At the ML-r²SCAN level, ordered Mg0.5Zn0.5Li (#225) shows a Debye sound velocity vD of 3.28 km s⁻¹. At the ML-r2SCAN with HSE06 band edges level, interstitial H in InSbSe (P213) (remark: further charges may be stable) shows a donor ionization energy (+1/0) of 0.13 eV. At the ML-r²SCAN level, ZrTi7Zn14Ge7Pd7 (#123) shows a largest principal plasma frequency of 3.03 eV. According to ML-r²SCAN, Cu6RuCr2 (P-1) has a Debye sound velocity vD of 3.01 km s⁻¹. According to ML-r2SCAN+rVV10, C10H13N3O3 (P21) has an elastic constant C33 of 23 GPa. At the ML-r2SCAN+rVV10 level, the Pb(111)–CaTiO3(100) (orthorhombic perovskite structure) interface shows an equilibrium interfacial distance d0 of 2.58 Å. According to ML-r²SCAN, K2Se5 (Pnma) (at 300 K) has a heat capacity at constant volume (Cv) of 1.33 MJ/(m³ K). According to ML-r²SCAN, magnesium fluoride (#137) has a conduction-band effective mass along c of 0.54 m₀. According to ML-r²SCAN, SrYPd9Au6 (I4/mmm) has a longitudinal wave velocity of 3.83 km s⁻¹. According to ML-r2SCAN+rVV10 and r2SCAN, Mg2BiInS5 (Cmc21) has a hole polaron effective mass of 1.59 m₀. According to ML-r2SCAN+U, copper(II) sulfate (#11) has an energy separation to the next conduction band of the same spin of 0.01 eV. According to ML-r²SCAN, Nb16CS20N3 (C2/m) has a largest principal plasma frequency of 3.06 eV. At the ML-r²SCAN level, Co6MgAs4 (#187) shows a bulk-to-shear modulus ratio of 2.10. At the ML-r²SCAN level, BaCuSc (P213) shows a transverse speed of sound of 1.53 km s⁻¹. According to ML-r2SCAN+rVV10 shifted to the HSE06 gap, ZrSrSi2O7 (#14) has a c-axis refractive index at 589 nm of 1.74. According to ML-r2SCAN+rVV10, CdCu2InTe3S (#8) has a volume per atom of 27.1 Å^3/atom.